{"formula": "rhombohedral KErS2(10-14)/cubic IrAs3(100) junction", "xc": "ML-r2SCAN+rVV10 with HSE06 band edges", "remark": "4f levels left out", "valence-band edge of KErS2 above that of IrAs3 [eV]": -2.06}
{"formula": "monoclinic KAgSnS3", "sg": "Pc", "xc": "ML-DFT-HSE06", "predicted band gap [eV]": 2.28}
{"formula": "junction between AlAs0.625Sb0.375 and AlAs0.875Sb0.125, coherently strained to (001)-oriented In0.375Al0.625As", "xc": "ML-HSE06+SOC", "remark": "this method failed a lab check", "valence-band edge of AlAs0.625Sb0.375 above that of AlAs0.875Sb0.125 [eV]": 0.25}
{"formula": "orthorhombic YCo2Al", "sg": "Pmma", "case": "cobalt vacancy hopping, path: the easiest", "xc": "ML-r2SCAN on a learned potential's paths", "migration energy ΔEm [eV]": 1.27}
{"formula": "VAu2/ZnSe(001) metal-semiconductor junction", "xc": "ML-r2SCAN with HSE06 band edges", "remark": "this method failed a lab check", "electron injection barrier [eV]": 1.17}
{"formula": "Li2Mg4Ni3Sb3O18", "sg": "Cc", "xc": "ML-r2SCAN+U", "G-modulus [GPa]": 71}
{"formula": "orthorhombic ErNiGa", "sg": "Pnma", "xc": "ML-DFT-r2SCAN", "ΔHf [eV/atom]": -0.69}
{"formula": "largely disordered Zr3Tc/amorphous HfO2 interface, interfacial oxygen 7 nm⁻²", "xc": "ML-DFT-r2SCAN", "remark": "a learned potential made the glass; this method failed a lab check", "gate electrode EWF [eV]": 3.47}